crystal	space group	functional	reflectance (550 nm) [%]
Y2MgFe7	P-4m2	ML-DFT-r2SCAN	54
CaCu2Au4	I4/mmm	ML-DFT-r2SCAN	63
SrMg2Al2	I4/mmm	ML-DFT-r2SCAN	62
HfNi4Zn3	P4/mmm	ML-DFT-r2SCAN	54
Mg4GaAgBiPd6	I4mm	ML-DFT-r2SCAN	55
Sc5Ir4Al	P4/mmm	ML-DFT-r2SCAN	52
Al6Ga3Si2S	Cmmm	ML-DFT-r2SCAN	67
Be3GaBi2	C2/m	ML-r2SCAN+rVV10	56
CaCu3Te3	R-3	ML-DFT-r2SCAN	22
WAlAs	I4mm	ML-DFT-r2SCAN	49
Y5Ir2Ag2	Cmce	ML-DFT-r2SCAN	52
PtAsSe4	P2/m	ML-r2SCAN+rVV10	44
BaMg10Au2	Fmmm	ML-DFT-r2SCAN	76
Y3CoIn3Sn2	P-62m	ML-DFT-r2SCAN	51
Ni6CuZn2	C2/m	ML-DFT-r2SCAN	63
Sc4PdSnC2	P-6m2	ML-DFT-r2SCAN	52
Sc3Zn12Ag7Rh2	P4mm	ML-DFT-r2SCAN	61
InCd	P4/nmm	ML-DFT-r2SCAN	84
Ca4Mg3Au	P4/mmm	ML-DFT-r2SCAN	58
PtZn6	R-3m	ML-DFT-r2SCAN	64
HoHfZr4In2C2	Pm	ML-DFT-r2SCAN	48
Ba14CaAl12Ga12	R-3m	ML-DFT-r2SCAN	54
Ta3TeC2	Fm-3m	ML-DFT-r2SCAN	56
Ti5Bi3B	P63/mcm	ML-DFT-r2SCAN	49